Estimates, from a fitted model

# ML-estimated highest zone-centre phonon frequency [cm^-1]; ML-estimated melting temperature T_m [K]; ML-estimated modulus of compression [GPa]
CaZr6SiN10: 860 2225 196
Li0.8H0.2NbIn0.01O3: 1100 1385 115
KNbS5: 530 861 19.5
Tb0.7Gd0.3InO3: 630 2155 161
EuFe6: 320 1490 104
Nd2CuSi2S8 (No. 8): 570 1339 61
Na6Ge3P25: 510 796 26.5
RbAuN2: 1500 744 22.8
Gd0.9Eu0.1H3O3 (No. 176): 3400 948 70
FeSe2BrO5: 850 757 30.3
NaCu(SO4)F·2H2O: 3100 694 42.1
BaSb2Se3S: 290 967 24.5
Ir0.3Pb0.7O2: 690 1173 100
HfC2N3: 2100 1457 72
Rb2TeF6: 540 793 19.2
Rb11Ca2HoBr18: 190 954 14.5